Approximate values: calculated results with some random noise added.

The approximate DFT (r2SCAN) association energy for H_i^{+} + H_i^{+} -> (H_i–H_i)^{2+} (isolated defects minus complex) for a defect pair of a hydrogen interstitial defect and a hydrogen interstitial defect in monoclinic IGZO (P2/m, modeled as an ordered alloy) is about -0.7 eV.
In the approximate PBE0 description of F on O's site next to a vacancy of Al in alpha-Al2O3 (R-3c) (remark: F_O–v_Al(+3) can rearrange into a lower defect; the host may rearrange around F_O–v_Al(+3); v_Al(+2) can rearrange into a lower defect; the host may rearrange around v_Al(+2); v_Al can rearrange into a lower defect), the association energy for F_O^{+} + V_Al^{2+} -> (F_O–V_Al)^{3+} (isolated defects minus complex) is about 0.2 eV.
With the approximate PBE0 functional, the association energy for S_O^{2+} + S_O^{2+} -> (S_O–S_O)^{4+} (isolated defects minus complex) for S on O's site next to S on O's site in beta-Ga2O3 (C2/m) (remark: S_O–S_O(+4) may not be converged; the host may rearrange around S_O–S_O(+4)) works out to -0.64 eV.
Within the approximate hybrid DFT (HSE06) approximation, the association energy for n-type limit, EF = Ec (isolated defects minus complex) for a defect pair of a carbon atom occupying an oxygen lattice site and a hydrogen interstitial defect in monoclinic gallium(III) oxide takes the value about 2.34 eV.
The approximate hybrid DFT (HSE06) data give the association energy for p-type limit, EF = Ev (isolated defects minus complex) for a defect pair of an aluminum atom occupying a silicon lattice site and a titanium atom occupying a silicon lattice site in 4H-silicon carbide (remark: a level of Al_Si(0) may be missing) as 0.0 eV.
Within the approximate hybrid DFT (HSE06) approximation, the association energy for Zr_Y^{+} + O_i^{0} -> (Zr_Y–O_i)^{+} (isolated defects minus complex) for a defect pair of a zirconium atom occupying an yttrium lattice site and a native oxygen interstitial in cubic yttria (Ia-3) takes the value 0.03 eV.
The association energy for N_O^{-} + Si_In^{+} -> (N_O–Si_In)^{0} (isolated defects minus complex) for a defect pair of a nitrogen atom occupying an oxygen lattice site and a silicon atom occupying an indium lattice site in bixbyite indium(III) oxide (Ia-3), according to approximate DFT (r2SCAN), is 0.42 eV.
